Formula; Theory; Electron barrier [eV]
antimony(0001) on a beryllium aluminate (100) (olivine type) substrate; ML-r2SCAN+rVV10 with HSE06 band edges; 5.38
AgMg(110) on a vanadium pentoxide (001) (shcherbinaite type) substrate; ML-r2SCAN+rVV10 with HSE06 band edges; 0.45
Pd(001) on LaOCl(001) (matlockite structure); ML-r2SCAN+rVV10 with HSE06 band edges; 2.13
titanium aluminide (101) on a hafnium germanate (001) (scheelite type) substrate; ML-r2SCAN+rVV10 with HSE06 band edges; 1.68
platinum(111) on a lithium gallate (010) (β-NaFeO2 type) substrate; ML-r2SCAN+rVV10 with HSE06 band edges; 2.18
RuAl(110) on SiO2(101) (α-cristobalite structure); ML-r2SCAN+rVV10 with HSE06 band edges; 3.71
sodium(110) on an Al-terminated lithium aluminate (101) (γ-LiAlO2 type) substrate; ML-r2SCAN+rVV10 with HSE06 band edges; 1.94
lead(001) on an yttrium tantalate (010) (M′-fergusonite type) substrate; ML-r2SCAN+rVV10 with HSE06 band edges; 1.06